# Surrogate-model predictions for known or invented materials (not simulated directly)

Calculations on Sb2Te2Se(0001) (R-3m) covered by LaMg2(111) (Fd-3m) with ML-r2SCAN+rVV10 (remark: this method failed a lab check) yield an ideal work of separation (W_sep) of 1.65 J/m².

Calculations on Fm-3m NdSe(100) on C2/c GdNbO4(110) with ML-r2SCAN+rVV10 (remark: this method failed a lab check) yield an ideal work of separation (W_sep) of 0.94 J/m².